Estimates for ideal, clean interfaces

Calculations on a film of hexagonal Ho(10-10) on tetragonal TiAl3(112) with ML-r2SCAN+rVV10 yield a work of separation (WoS) of 2.6 J/m². Calculations on a film of α-Al(110) on hexagonal LiO(11-20) with ML-r2SCAN+rVV10 (remark: this method failed a lab check: work of separation) yield a work of separation (WoS) of 5.6 J/m². With ML-r2SCAN+rVV10, we obtain for a film of rhombohedral B13C2(01-15) on hexagonal Re(10-10) a work of separation (WoS) of 5.4 J/m². Calculations on a film of face-centered cubic Pd(100) on hexagonal NdGa2(10-12) with ML-r2SCAN+rVV10 yield a work of separation (WoS) of 3.8 J/m². With ML-r2SCAN+rVV10, we obtain for F-43m GaN(110) on Fm-3m PbSe(110) a work of separation (WoS) of 1.2 J/m². Calculations on a film of orthorhombic YGe3(001) on cubic Co2MnGa(111) with ML-r2SCAN+rVV10 yield a work of separation (WoS) of 3.6 J/m². Calculations on a film of orthorhombic Gd3GaO6(110) on monoclinic Te2O5(001) with ML-r2SCAN+rVV10 yield a work of separation (WoS) of 1.7 J/m². Calculations on a film of tetragonal WSi2(001) on orthorhombic CoB(110) with ML-r2SCAN+rVV10 yield a work of separation (WoS) of 4 J/m². With ML-r2SCAN+rVV10, we obtain for a film of cubic LaRu2(100) on rhombohedral LaAlO3(01-12) (remark: this method failed a lab check: work of separation) a work of separation (WoS) of 3.1 J/m². Calculations on a film of CsCl-type HoMg(100) on triclinic HfZrO4(001) [baddeleyite (001)] with ML-r2SCAN+rVV10 (remark: this method failed a lab check: work of separation) yield a work of separation (WoS) of 3 J/m². Calculations on a film of rhombohedral perovskite LaCuO3(11-20) on trigonal Te(10-10) with ML-r2SCAN+rVV10 (remark: this method failed a lab check: work of separation) yield a work of separation (WoS) of 0.6 J/m². Calculations on a film of rutile-type RuO2(100) on cubic TaN(100) with ML-r2SCAN+rVV10 yield a work of separation (WoS) of 3.4 J/m². Calculations on a film of face-centered cubic Au(110) on hexagonal Re(10-10) with ML-r2SCAN+rVV10 yield a work of separation (WoS) of 3.2 J/m². With ML-r2SCAN+rVV10, we obtain for a film of face-centered cubic Pt(100) on tetragonal TiAl3(001) a work of separation (WoS) of 6.5 J/m². With ML-r2SCAN+rVV10, we obtain for a film of hexagonal WC(10-11) on cubic LuS(100) a work of separation (WoS) of 3 J/m². With ML-r2SCAN+rVV10, we obtain for a film of orthorhombic Zr2Se(100) on trigonal La2O2S(0001) (remark: this method failed a lab check: work of separation) a work of separation (WoS) of 0.9 J/m². With ML-r2SCAN+rVV10, we obtain for a film of cubic TiRu(111) on A15 Nb3Au(111) a work of separation (WoS) of 5.7 J/m². Calculations on the interface between Rh(111) and W2B(101) with ML-r2SCAN+rVV10 (remark: this method has passed no lab check, and failed one on pairs that react) yield an interfacial cleavage energy of 5.5 J/m². Calculations on a film of face-centered cubic Pt(111) on L12-ordered CuAu3(110) with ML-r2SCAN+rVV10 yield a work of separation (WoS) of 3.1 J/m². Calculations on R-3m RbSmS2(10-14) on P-3m1 Mg3Sb2(10-11) with ML-r2SCAN+rVV10 yield a work of separation (WoS) of 0.7 J/m². Calculations on P63/mmc Ta2GaC(0001) on Fm-3m HfN(100) with ML-r2SCAN+rVV10 yield a work of separation (WoS) of 3 J/m². With ML-r2SCAN+rVV10, we obtain for a film of hexagonal WN(10-10) on cubic Ge(110) (remark: this method failed a lab check: work of separation) a work of separation (WoS) of 1.1 J/m². Calculations on a film of cubic MgPd(110) on scheelite HfGeO4(112) with ML-r2SCAN+rVV10 (remark: this method failed a lab check: work of separation) yield a work of separation (WoS) of 2 J/m². Calculations on Cmc21 SrBi2Ta2O9(100) on F-43m CuCl(110) with ML-r2SCAN+rVV10 yield a work of separation (WoS) of 0.5 J/m².